Estimates, from a fitted model

compound | ML-estimated band gap [eV]
Na2Zn3Co2Ge2Se10 is 1.85
Te3F2 is 1.65
NaSnGeSe4 is 1.86
B6AsRu is 2.29
BaMgSO is 4.15
AgBeSb is 0.62
KMgP0.93V0.07O4 is 5.29
AlZn2PO6 is 5.75